Estimated by a model fitted to DFT

- 3C-SiC (F-43m), Cu on Si's site next to Ge on Si's site: ML-hybrid DFT (HSE06) binding energy Eb for neutral defects (positive if bound) -0.1 eV